Properties predicted by machine learning for materials that may not exist (not first-principles results).

Calculations on a neutral Sn vacancy in SnVO4 (space group P-421m) (Sn-rich) with ML-r²SCAN+U yield a ΔEf of 5.13 eV. Calculations on a neutral tellurium vacancy defect (VTe) in monoclinic La₅PdTe₄ (space group C2/c, #15) (tellurium-rich environment) with ML-r²SCAN yield a ΔEf of 4.37 eV. With ML-r²SCAN+rVV10, we obtain for a neutral tellurium vacancy defect (VTe) in rhombohedral KCd₇Bi₃Te₃ (space group R3, #146) (tellurium-rich environment) a ΔEf of 2.38 eV. With ML-r²SCAN, we obtain for a neutral Zn vacancy in ZnSnAs2 (space group I-42d) (Zn-rich) a ΔEf of 2.30 eV. Calculations on a neutral O vacancy in Ba2GeOsO6 (space group Fm-3m) (O-rich) with ML-GGA-PBEsol yield a ΔEf of 3.77 eV. Calculations on a neutral sulfur vacancy defect (Va_S) in tetragonal V₃S (space group P4₂/nbc, #133) (sulfur-rich environment) with ML-r²SCAN yield a ΔEf of 3.85 eV. With ML-r²SCAN, we obtain for a neutral N vacancy in Zn3NF3 (space group Pm-3m) (N-rich) a ΔEf of 2.96 eV. Calculations on a neutral yttrium vacancy defect (VY) in orthorhombic Y₂Au₃As (space group Cmce, #64) (yttrium-rich environment) with ML-r²SCAN yield a ΔEf of 3.65 eV. With ML-r²SCAN, we obtain for a neutral Al vacancy in Sr3Al8 (space group I4/mmm) (Al-rich) a ΔEf of 1.07 eV. Calculations on a neutral sulfur vacancy defect (VS) in orthorhombic Cd₃TeS₂ (space group Fdd2, #43) (sulfur-rich environment) with ML-r²SCAN+rVV10 yield a ΔEf of 2.83 eV. Calculations on a neutral strontium vacancy defect (VSr) in rhombohedral Sr₆Y₆Mn₃Al₁₈Rh₁₀ (space group R3m, #160) (strontium-rich environment) with ML-r²SCAN yield a ΔEf of 1.75 eV. With ML-r²SCAN, we obtain for a neutral oxygen vacancy defect (VO) in tetragonal Sr₂CrIrO₆ (space group I4/m, #87) (oxygen-rich environment) a ΔEf of 3.74 eV. Calculations on a neutral zinc vacancy defect (VZn) in cubic YPdZn₄ (space group F-43m, #216) (zinc-rich environment) with ML-r²SCAN yield a ΔEf of 0.77 eV. Calculations on a neutral carbon vacancy defect (VC) in orthorhombic BaCu(CO₃)F₂ (space group Pbcm, #57) (carbon-rich environment) with ML-r²SCAN yield a ΔEf of 6.48 eV. Calculations on a neutral Cd vacancy in Ca3CdCoO6 (space group C2/c) (Cd-rich) with ML-r²SCAN+U yield a ΔEf of 4.43 eV. With ML-r²SCAN, we obtain for a neutral oxygen vacancy defect (VO) in monoclinic Ba₄La₂ZrPt₃O₂₀ (space group P2₁, #4) (oxygen-rich environment) a ΔEf of -0.17 eV.